Estimates, from a fitted model

For each compound: ML-estimated band gap [eV]; ML-estimated average volume per atom [Å³]
O7RbSe2Ta is 4.5 16.23
Al0.88In0.12Sb is 1.6 29.5
Rb0.95Cs0.05ErS2 is 3.9 26.9
Rb2Sn0.97In0.03I5.95 is 1.3 42.9
tetragonal Li2GePb0.9Ca0.1S4 (I-42m) is 2.4 20.6
Si0.6956Ge0.0444Nb0.21O2 is 4.7 14.04
GaSb0.16As0.84 is 1.0 23.6
ClGd2O4Sm is 4.8 16.73
NiP5 is 0.31 15.98
Lu0.71Tb0.29VO4 is 3.6 13.14
monoclinic Al2As2H9NO11 (P2_1/c) is 5.3 9.63
Cs3K4MnSb3 is 0.9 40.0
AlKTe2 is 2.7 32.5
Gd0.97Sb0.03VSe2S8 is 1.4 24.0
TlBi0.3Sb0.7Te2 is 0.15 33.0
FeAs1.8P0.2H6NO8 is 3.0 10.17
BiOCl0.45Br0.55 is 2.9 19.73
In0.51Ga0.2As0.8P0.49 is 0.8 23.0
Ba2Mn0.1Zn0.1Sb2S5.2 is 1.6 27.3
Sr1.92Ba0.08CaTeO6 is 4.0 14.03
BrSb is 1.1 32.9
Zn3Si2GeP6 is 2.0 19.36
tetragonal Al2BaDy2O7 (I4/mmm) is 5.7 11.89
Br6FeRb3 is 1.8 34.7
Gd(NaO)3 is 4.4 14.79
Yb0.25Ca0.75F3 is 3.3 13.29
K0.06Rb1.94SiP4O13 is 7.7 14.19
TlPbI2.4Br0.6 is 2.3 39.1
CsNaS8Ta2 is 2.0 26.0
Bi2BrLaO4 is 2.2 18.18
Mg2.1Zn0.9Sb2 is 0.53 25.2
AgBiSBr0.06Cl1.94 is 1.7 24.1